Approximate values: calculated results with some random noise added.

In this work, the band offset CBM(ZnS) − CBM(RuAs₂) for F4̄3m ZnS(110) grown on Pnnm RuAs₂(010) at the approximate r2SCAN+rVV10 with HSE06 band edges level is about 1.87 eV.
Going by approximate DFT-HSE06, the binding energy of the complex (> 0 is attractive) for n-type limit, E_F = E_c for the In_Ga–V_Ga complex in As1 Ga1 (remark: In_Ga–v_Ga can rearrange into a lower defect; v_Ga can rearrange into a lower defect) should be about -0.21 eV.
The approximate r2SCAN+rVV10 with HSE06 band edges number for the band offset VBM(BAs) − VBM(SrO₂) of F4̄3m BAs(110) grown on I4/mmm SrO₂(001) is about 1.16 eV.
In the approximate r2SCAN with HSE06 band edges description of the Zn/CdTe(001) interface (remark: this method failed a lab check: a barrier's change between two contacts on one III–V crystal; this method failed a lab check: a barrier's change between two nitrides or other such compounds on Si or Ge), the φ_Bn is 0.7 eV.
When the tin interstitial at site 1 (4 Ti and 5 Si neighbours) in an amorphous Ti₀.₅₀Si₀.₅₀ contact layer on silicon (sample 23) is treated with approximate HSE06 with spin–orbit coupling, the segregation energy ΔE_seg vs. bulk is about -0.13 eV.
The approximate DFT-r2SCAN prediction for the bulk-to-interface segregation energy ΔE_seg (GaAs bulk reference) of Na as an interstitial at the interface of GaAs on Ge(110) (1.46×10¹⁴ per cm²) is about -0.1 eV.
According to approximate r2SCAN (VASP, cutoff ev: 450, mesh ang: 32), the E_seg per defect for a Σ11(113) grain boundary in Co with S for its tight atom equals about -0.4 eV.
Using approximate DFT-HSE06, we find that the metastable (1+/0) level's depth below the conduction band minimum for the S_O–Zn_Ga complex in β-Ga₂O₃ is 2.1 eV.
The energy of transfer from bulk Si₀.₂₅Ge₀.₇₅ to bulk germanium for the Ge/Si₀.₂₅Ge₀.₇₅(001) heterojunction with Cl incorporated interstitially at the interface (at a coverage of 1.59 × 10¹⁴ atoms cm⁻²) (remark: another sort of site lies lower; the alloy is an ordered stand-in), according to approximate DFT-HSE06, is 0.11 eV.
Approximate r2SCAN+rVV10 with HSE06 band edges predicts the φ_Bp for I4/m Ti₅Te₄(100) on a Pca2₁ HfO₂(110) substrate (remark: this method failed a lab check: a barrier's change between two metals on one substrate) to be 5.19 eV.
Approximate DFT-HSE06 | the B_Al–Y_Al complex in Al1 N1 | (1+/0) level's depth below the conduction band minimum | 4.99 eV
